ML-r2SCAN with HSE06 band edges predicts that the O_{i} defect in SrCa(SiO3)2 (Pmc21, no. 26) (optimal growth conditions for forming the defect) (remark: further charges may be stable) has a defect formation energy at mid-gap of 2.03 eV. ML-r2SCAN with HSE06 band edges gives the Bi_{O} defect in calcium ethanedioate (Pmna, no. 53) (optimal growth conditions for forming the defect) (remark: further charges may be stable) a defect formation energy at mid-gap of 3.36 eV. ML-r2SCAN with HSE06 band edges predicts that As vacancy in CuBi2AsS2 (I-4m2) (in the growth that favours it most) (remark: further charges may be stable) has a defect formation energy at mid-gap of 0.96 eV. an ML model of the study of a defect (r2SCAN, against HSE06's band edges) predicts that the H_{i} defect in LuAgSe2 (P212121, no. 19) (remark: further charges may be stable) has an E_form (mid-gap Fermi level, growth conditions favoring the defect) of 1.80 eV.